Rough figures, taken from calculations and perturbed at random

| compound | space group | system | functional | remark | result |
|---|---|---|---|---|---|
| cubic In2O3 | - | complex of a C substitutional on O and a Zr substitutional on In (C_O–Zr_In) | approximate HSE06 | C_O–Zr_In(+7) may not be converged; C_O(+6) may not be converged | binding energy (positive if they attract) (Fermi level at the host's own trapped hole's level) -2.36 eV |
| GaN | - | complex of an O substitutional on N and a N-site vacancy (O_N–V_N) | approximate HSE06 | - | binding energy (positive if they attract) (between neutral defects) 1.02 eV |
| Si | - | complex of a substitutional Al atom and a substitutional Zn atom (Al_Si–Zn_Si) | approximate HSE06 | - | binding energy (positive if they attract) (between neutral defects) 1.41 eV |
| ZnO | - | complex of a Cl substitutional on O and an In substitutional on Zn (Cl_O–In_Zn) | approximate HSE06 | - | binding energy (positive if they attract) (between neutral defects) -0.73 eV |
| 4H-SiC | P6_3mc | complex of a Cl substitutional on C and a Ti substitutional on Si (Cl_C–Ti_Si) | approximate HSE06 | - | binding energy (positive if they attract) (Cl_C(+3) + Ti_Si(0) → Cl_C–Ti_Si(+3)) 1.2 eV |
| HfO2 | Pca21 | Sr on Hf's site next to Ti on Hf's site | approximate HSE06 | the host may rearrange around Sr_Hf–Ti_Hf(+1); the host may rearrange around Sr_Hf(+1) | binding energy (positive if they attract) (Sr_Hf(+1) + Ti_Hf(0) → Sr_Hf–Ti_Hf(+1)) 0.77 eV |
| low quartz (SiO2) | - | complex of an As substitutional on Si and an O self-interstitial (As_Si–O_i) | approximate HSE06 | - | binding energy (positive if they attract) (Fermi level at mid-gap) 2.69 eV |
| zinc-blende InP | F-43m | Mg on In's site next to Si on In's site | approximate HSE06 | - | binding energy (positive if they attract) (Mg_In(-1) + Si_In(+1) → Mg_In–Si_In(0)) 0.19 eV |
| ordered Hf0.5Zr0.5O2 | Pc | complex of an Al substitutional on Zr and an Al substitutional on Zr (Al_Zr–Al_Zr), ordered alloy | approximate HSE06 | the host may rearrange around Al_Zr–Al_Zr(0) | binding energy (positive if they attract) (between neutral defects) 1.66 eV |
| hafnon (HfSiO4) | - | complex of a N substitutional on O and a N substitutional on O (N_O–N_O) | approximate HSE06 | - | binding energy (positive if they attract) (Fermi level at the conduction band's bottom) -0.18 eV |
| beta-Ga2O3 | - | complex of a C substitutional on O and a F substitutional on O (C_O–F_O) | approximate HSE06 | - | binding energy (positive if they attract) (Fermi level at mid-gap) -0.51 eV |
| AlN | - | complex of a Li substitutional on Al and a N-site vacancy (Li_Al–V_N) | approximate HSE06 | - | binding energy (positive if they attract) (Li_Al(0) + v_N(+2) → Li_Al–v_N(+2)) 2.62 eV |
| 2H-MoS2 | P63/mmc | C on S's site next to Nb on Mo's site | approximate HSE06 | - | binding energy (positive if they attract) (C_S(0) + Nb_Mo(-1) → C_S–Nb_Mo(-1)) -0.39 eV |
| Si2N2O | Cmc2_1 | complex of a Si-site vacancy and H at an interstitial site (V_Si–H_i) | approximate HSE06 | v_Si–H_i(-3) may not be converged; the host may rearrange around v_Si(-2); v_Si can rearrange into a lower defect | binding energy (positive if they attract) (v_Si(-2) + H_i(-1) → v_Si–H_i(-3)) 4.49 eV |
| InGaZnO4 | P2/m | complex of a W substitutional on In and a Ga-site vacancy (W_In–V_Ga), ordered alloy | approximate HSE06 | W_In–v_Ga can rearrange into a lower defect; W_In(+3) may not be converged; v_Ga(-2) can rearrange into a lower defect; v_Ga can rearrange into a lower defect | binding energy (positive if they attract) (W_In(+3) + v_Ga(-2) → W_In–v_Ga(+1)) 2.02 eV |
| ZrSiO4 | I41/amd | La on Zr's site next to interstitial H | approximate HSE06 | - | binding energy (positive if they attract) (La_Zr(-1) + H_i(+1) → La_Zr–H_i(0)) 0.4 eV |
| alpha-Al2O3 | R-3c | complex of a Mg substitutional on Al and a N substitutional on O (Mg_Al–N_O) | approximate HSE06 | - | binding energy (positive if they attract) (Mg_Al(0) + N_O(+3) → Mg_Al–N_O(+3)) 1.97 eV |
| rutile GeO2 | P4_2/mnm | complex of a Ga substitutional on Ge and H at an interstitial site (Ga_Ge–H_i) | approximate HSE06 | - | binding energy (positive if they attract) (Fermi level at mid-gap) 0.63 eV |
| rhombohedral LaAlO3 | - | complex of a Si substitutional on Al and H at an interstitial site (Si_Al–H_i) | approximate HSE06 | - | binding energy (positive if they attract) (between neutral defects) 2.86 eV |
| zinc blende ZnS | - | complex of an Al substitutional on Zn and a Zn-site vacancy (Al_Zn–V_Zn) | approximate HSE06 | the host may rearrange around Al_Zn–v_Zn(+1); the host may rearrange around v_Zn(+1) | binding energy (positive if they attract) (Fermi level at the valence band's top) 0.33 eV |
| hexagonal La2O3 | P-3m1 | complex of an O self-interstitial and an O self-interstitial (O_i–O_i) | approximate HSE06 | - | binding energy (positive if they attract) (O_i(0) + O_i(0) → O_i–O_i(0)) -0.33 eV |
| GaP | - | complex of a N substitutional on P and a S substitutional on P (N_P–S_P) | approximate HSE06 | - | binding energy (positive if they attract) (between neutral defects) 0.63 eV |
| cubic Y2O3 | - | complex of an O-site vacancy and H at an interstitial site (V_O–H_i) | approximate HSE06 | - | binding energy (positive if they attract) (v_O(-1) + H_i(-1) → v_O–H_i(-2)) -0.13 eV |
| Cu2O | Pn-3m | complex of a Cl substitutional on O and a Na substitutional on Cu (Cl_O–Na_Cu) | approximate HSE06 | Cl_O–Na_Cu(-1) has rearranged away from the named sites; the host may rearrange around Cl_O(-1) | binding energy (positive if they attract) (Fermi level at the conduction band's bottom) 0.01 eV |
| AlAs | - | complex of a Si substitutional on Al and H at an interstitial site (Si_Al–H_i) | approximate HSE06 | - | binding energy (positive if they attract) (between neutral defects) 2.25 eV |
| monoclinic ZrO2 | P2_1/c | complex of a N substitutional on O and an O-site vacancy (N_O–V_O) | approximate HSE06 | the host may rearrange around N_O–v_O(+7); N_O–v_O(+7) may not be converged | binding energy (positive if they attract) (Fermi level at the host's own trapped hole's level) -0.75 eV |
| hexagonal BN | - | complex of a Be substitutional on B and antisite N on the B sublattice (Be_B–N_B) | approximate HSE06 | N_B(+2) may not be converged | binding energy (positive if they attract) (Fermi level at the valence band's top) 1.85 eV |